Machine-learning estimates, not calculations

Calculations on rhombohedral Ba<sub>3</sub>Nb<sub>2</sub>O<sub>8</sub> (0001) covered by hexagonal LaZn<sub>5</sub> (0001) with ML-predicted r2SCAN+rVV10 (remark: this method failed a lab check: work of separation) yield a work of separation of 0.4 J/m².
With ML-predicted r2SCAN+rVV10, we obtain for tetragonal praseodymium oxyiodide (001) covered by hexagonal carbon (0001) (remark: this method failed a lab check: work of separation) a work of separation of 0.2 J/m².